Estimated by a model fitted to DFT

{"compound": "sphalerite-type CdTe", "system": "Ge on Cd's site next to interstitial Ni", "method": "estimated HSE06", "fixed-charge binding energy for Ge_Cd(0) + Ni_i(0) → Ge_Cd–Ni_i(0) [eV]": 0.42}
{"compound": "GeO2", "system": "+2 state of diffusing C interstitials, α-quartz", "method": "surrogate HSE06", "migration energy [eV]": 1.41}
{"compound": "beta-silicon nitride", "system": "nitrogen vacancy defect neighboring a vanadium interstitial defect", "method": "surrogate HSE", "pairing energy (> 0 is attractive) for neutral pair from neutral constituents [eV]": 4.29}
{"compound": "α-Al2O3", "system": "As_Al-Si_O complex", "method": "ML-HSE06", "remark": "shallow levels aren't counted", "thermodynamic charge transition level (+8/+6) from the valence band [eV]": 0.79}
{"compound": "anatase TiO2", "system": "La_Ti-Mg_Ti pair", "method": "ML-HSE06", "remark": "shallow levels aren't counted", "+1/0 level, VBM-referenced [eV]": 0.95}
{"compound": "4H-SiC", "system": "As occupying one C site directly beside the Be_C substitutional defect", "method": "surrogate HSE06", "binding energy (positive if they attract) (As_C(+1) + Be_C(-2) → As_C–Be_C(-1)) [eV]": 0.95}
{"compound": "crystalline InGaZnO4, with Ga and Zn ordered in rows", "system": "silicon substituting for indium next to a V_Ga vacancy", "method": "surrogate HSE06", "binding energy of the neutral pair [eV]": 1.91}
{"compound": "monoclinic HfO2", "system": "F_O substitution paired with a Na atom occupying a Hf site", "method": "ML-HSE06", "fixed-charge binding energy (q = -2) [eV]": 1.41}
{"compound": "h-BN", "space_group": "P63/mmc", "system": "nearest-neighbor pair of an extra, interstitial H atom and W replacing a B atom", "method": "ML-estimated HSE06", "complex binding energy with E_F at the conduction band's bottom [eV]": 0.74}
{"compound": "GaSb", "system": "pair made of the vanadium interstitial and Zr at the Ga position", "method": "ML-predicted hybrid DFT (HSE06)", "E_bind (positive means attraction) for Zr(Ga)^1+ + vanadium(i)^0 ⇌ (Zr(Ga)-vanadium(i))^1+ [eV]": 0.26}
{"compound": "monoclinic ZrO2", "system": "1NN complex of Mg substituting for Zr with substitutional Mo on the Zr site", "method": "estimated HSE06", "complex binding energy for total charge +2 [eV]": 0.28}
{"compound": "C-type Sc2O3", "system": "complex of a N_O substitution and Sr in place of one Sc atom", "method": "estimated HSE06", "binding energy (positive if they attract) (N_O(+4) + Sr_Sc(-1) → N_O–Sr_Sc(+3)) [eV]": 1.49}
{"compound": "Si", "space_group": "Fd-3m", "system": "interstitial nitrogen diffusion, diamond-cubic, charge 0", "method": "ML-estimated HSE06", "migration barrier [eV]": 1.1}
{"compound": "zinc-blende SiGe", "space_group": "F-43m", "system": "nearest-neighbour configuration of one Ga atom in place of a host Si atom and the Zn-on-Ge substitution, an ordered alloy", "method": "ML-HSE06", "energy released by the reaction Ga_Si(-1) + Zn_Ge(-2) → Ga_Si–Zn_Ge(-3) [eV]": -1}
{"compound": "rutile SnO2", "system": "complex of the K_Sn substitutional defect and the La-on-Sn substitution at nearest-neighbour separation", "method": "ML-estimated HSE06", "remark": "shallow levels aren't counted", "location of ε(0/-1) above the valence band edge [eV]": 1.13}
{"compound": "wurtzite ZnO", "space_group": "P63mc", "system": "C occupying one O site as a nearest neighbour of the P-on-O substitution", "method": "ML-estimated HSE06", "remark": "shallow levels aren't counted", "thermodynamic +2/+1 level above the valence band [eV]": 0.96}